# Estimates from a network trained on simulations for possibly hypothetical materials

Q: What does ML-r²SCAN+rVV10 give for the (010) surface of GeO (Pca21) (from the bulk band edges)?
A: The ionization energy is 5.2 eV.

Q: What does ML-r²SCAN give for Ac2EuO4I (102) (P4/mmm, No. 123) (from the bulk band edges)?
A: The ionization energy is 4.5 eV.